Im-3m Na(100) on C2/m Sb2AsS2(20-1) by ML-r2SCAN+rVV10 (remark: this method failed a lab check) => work of separation 0.97 J/m²
W2Ba3O9 (No. 15) by ML-r2SCANh => static permittivity 32.3
Mg2Cd2Ir2S3O4 (Imma) by ML-r²SCAN => bulk modulus 130 GPa
Ag4Sb40Te30Se26 glass (at.%) by ML-r2SCAN with HSE06's shift (remark: a learned potential made the glass; this method failed a lab check) => estimated Tauc gap 0.84 eV
RuS2 (No. 190) by ML-rev-vdW-DF2 => estimated band gap 0.32 eV
Li3Sb4Te8 (No. 71), (101)-oriented surface by ML-r2SCAN+rVV10 => surface energy 0.32 J/m2
Ti3SiC2 in contact with Ga2AsSb(110) by ML-r²SCAN => interface energy -0.57 J/m²
C8H7N3O4 (No. 2) by ML-r2SCAN+rVV10 => energy of formation -0.17 eV/atom